compound & symmetry & method & result \\
\hline
RbNaGaP15Se2 & Pna21 & ML-r2SCAN+rVV10 & phonon free energy at 298 K 2 meV per atom \\
Sc9Sn11Pd6Pt3Au2 & I-4m2 & ML-DFT-r2SCAN & ρλ along the worst axis 59 ×10⁻¹⁶ Ω m² \\